* orthorhombic NiSeS (Pmn2₁): ML-DFT (r2SCAN) elastic constant (C44) 52 GPa
* orthorhombic Er₂S₃ (Pnma): ML-DFT (r2SCAN) elastic constant (C44) 50 GPa
* tetragonal BaBe₂InCu₂SiAu₁₀ (P4/nmm): ML-DFT (r2SCAN) elastic constant (C44) 28 GPa
* triclinic K₃Nd₂TmS₆O₂₄ (P1̄): ML-DFT (r2SCAN) elastic constant (C44) 26 GPa
* tetragonal SrOsNiGe₂ (I4̄m2): ML-DFT (r2SCAN) elastic constant (C44) 66 GPa
* Mg12Sc3B8O4 (Pmm2): ML-DFT (r2SCAN) elastic constant (C44) 74 GPa
* orthorhombic Hf₃Ni (Cmcm): ML-DFT (r2SCAN) elastic constant (C44) 43 GPa
* triclinic Y₂Cr₂BS₃ (P1): ML-r2SCAN+rVV10 elastic constant (C44) 60 GPa
* Ti2CaNiIr2Al2 (Pnnm): ML-DFT (r2SCAN) elastic constant (C44) 71 GPa
* Na3Sc4BiSb2CN2 (P4mm): ML-DFT (r2SCAN) elastic constant (C44) 24 GPa
* Y3IrPt2In2Sn (Amm2): ML-DFT (r2SCAN) elastic constant (C44) 46 GPa
* tetragonal YbS₂ (P4/nmm): ML-r2SCAN+rVV10 elastic constant (C44) 27 GPa
* Mg3NiP2 (P4/mmm): ML-DFT (r2SCAN) elastic constant (C44) 32 GPa
* monoclinic Ni₂SiS₃ (Cc): ML-DFT (r2SCAN) elastic constant (C44) 43 GPa
* tetragonal LiEuS₂ (P4/nmm): ML-r2SCAN+rVV10 elastic constant (C44) 23 GPa
* tetragonal SrPd₂InSi (P4/nmm): ML-DFT (r2SCAN) elastic constant (C44) 35 GPa